Estimated by a model fitted to DFT

With ML-estimated DFT-HSE06, we obtain for a pair made of In on the Hf site and Te on the O site (In(Hf)–Te(O)) in monoclinic hafnium dioxide (remark: shallow levels aren't counted) a (7+/5+) level relative to the valence band maximum of 0.46 eV.
With ML-predicted DFT-HSE06, we obtain for a pair made of Ag on the Sr site and Si on the Sr site (Ag(Sr)–Si(Sr)) in tetragonal strontium titanium oxide in I4/mcm, No. 140 (remark: shallow levels aren't counted) a (2+/+) level's depth below the conduction band minimum of 2.78 eV.
Calculations on Al on Ge's site next to In on Ge's site in diamond-cubic Ge in Fd-3m with ML-predicted DFT-HSE06 yield an association energy (neutral pair from neutral constituents, positive means attraction) of -0.12 eV.
Calculations on Ag(i) migration in ZrO2 (zirconium oxide) in P4_2/nmc, No. 137 (tetragonal, q=0) with surrogate DFT-r2SCAN yield a migration barrier of 1.33 eV.
With ML-predicted DFT-HSE06, we obtain for P on O's site next to Se on O's site in alpha-quartz SiO2 in P3221 (remark: shallow levels aren't counted) a (2+/+) level relative to the valence band maximum of 1.46 eV.
Calculations on C(i) migration in GeO2 (germanium oxide) in P4_2/mnm, No. 136 (rutile, q=+2) with ML-DFT-r2SCAN yield a migration barrier of 1.55 eV.
Calculations on vacancy-mediated Br diffusion on the N sublattice in TaN (tantalum mononitride) in P-6m2, No. 187 (WC-type) with estimated DFT-r2SCAN yield a migration barrier of 4.77 eV.
With ML-estimated DFT-HSE06, we obtain for a pair made of a Li interstitial and an O interstitial (Li(i)–O(i)) in hexagonal lanthanum(III) oxide in P-3m1, No. 164 (remark: shallow levels aren't counted) a (2+/+) level relative to the valence band maximum of 0.42 eV.
With ML-estimated DFT-HSE06, we obtain for a pair made of Se on the C site and a H interstitial (Se(C)–H(i)) in 4H-silicon carbide in P6_3mc, No. 186 (remark: shallow levels aren't counted) a (3+/+) level relative to the valence band maximum of 0.58 eV.
With ML-estimated DFT-r2SCAN, we obtain for Sn(i) migration in ZrSiO4 (zirconium orthosilicate) in I4_1/amd, No. 141 (zircon-type, q=0) a migration barrier of 0.42 eV.
With ML-estimated DFT-HSE06, we obtain for a pair made of an O interstitial and a vanadium interstitial in 2H-aluminum nitride an association energy (O(i)^{0} + vanadium(i)^{2+} ⇌ (O(i)–vanadium(i))^{2+}, positive means attraction) of 1.13 eV.
Calculations on a pair made of Mo on the W site and Ti on the W site (Mo(W)–Ti(W)) in tungstenite (tungsten disulphide) in P6_3/mmc, No. 194 with ML-DFT-HSE06 (remark: shallow levels aren't counted) yield a (0/-) level relative to the valence band maximum of 0.15 eV.
Calculations on a pair made of Cd on the Si site and a Na interstitial (Cd(Si)–Na(i)) in sinoite (disilicon dinitride oxide) with ML-DFT-HSE06 yield an association energy (Cd(Si)^{0} + Na(i)^{+} ⇌ (Cd(Si)–Na(i))^{+}, positive means attraction) of 0.65 eV.
Calculations on a pair made of Si on the Zn site and a N interstitial (Si(Zn)–N(i)) in wurtzite zinc(II) oxide in P6_3mc, No. 186 with ML-predicted DFT-HSE06 (remark: shallow levels aren't counted) yield a (2+/+) level relative to the valence band maximum of 0.41 eV.
Calculations on a pair made of Re on the B site and S on the As site (Re(B)–S(As)) in c-boron arsenide with surrogate DFT-HSE06 (remark: shallow levels aren't counted) yield a (2+/+) level relative to the valence band maximum of 0.32 eV.
With ML-predicted DFT-HSE06, we obtain for As on Ga's site next to Sc on Ga's site in wurtzite GaN in P63mc an association energy (EF at midgap, positive means attraction) of 0.13 eV.
Calculations on Sb(i) migration in ZnTe (zinc telluride) in F-43m, No. 216 (zinc-blende, q=+2) with ML-estimated DFT-HSE06 yield a migration barrier of 0.77 eV.
With ML-DFT-r2SCAN, we obtain for vacancy-mediated Cu diffusion on the Si sublattice in Si (silicon) in Fd-3m, No. 227 (diamond-cubic, q=+1) a migration barrier of 1.07 eV.
Calculations on a pair made of antisite Si on the O sublattice and Sn on the Hf site (Si(O)–Sn(Hf)) in HfSiO4 (hafnium orthosilicate) in I4_1/amd, No. 141 with ML-estimated DFT-HSE06 (remark: shallow levels aren't counted) yield a (-/2-) level relative to the valence band maximum of 4.01 eV.
With ML-estimated DFT-r2SCAN, we obtain for Pd(i) migration in WSe2 (tungsten diselenide) in P6_3/mmc, No. 194 (bulk 2H, q=0) a migration barrier of 1.03 eV.
Calculations on a pair made of As on the O site and As on the Zr site (As(O)–As(Zr)) in ordered Hf0.5Zr0.5O2 in Pc, No. 7 (compositionally ordered alloy) with ML-estimated DFT-HSE06 yield an association energy (As(O)^{-} + As(Zr)^{-} ⇌ (As(O)–As(Zr))^{2-}, positive means attraction) of 0.85 eV.
Calculations on a pair made of In on the B site and Mg on the B site (In(B)–Mg(B)) in hexagonal boron nitride with ML-predicted DFT-HSE06 yield an association energy (In(B)^{0} + Mg(B)^{-} ⇌ (In(B)–Mg(B))^{-}, positive means attraction) of 0.27 eV.
Calculations on a pair made of B on the Ga site and Li on the In site (B(Ga)–Li(In)) in CuAu-I ordered In0.5Ga0.5As in P-4m2, No. 115 (compositionally ordered alloy) with ML-DFT-HSE06 (remark: shallow levels aren't counted) yield a (-/2-) level relative to the valence band maximum of 0.26 eV.
Calculations on a pair made of Ga on the Al site and Mo on the Al site (Ga(Al)–Mo(Al)) in sapphire (aluminium oxide) with ML-predicted DFT-HSE06 (remark: shallow levels aren't counted) yield a (+/0) level relative to the valence band maximum of 4.39 eV.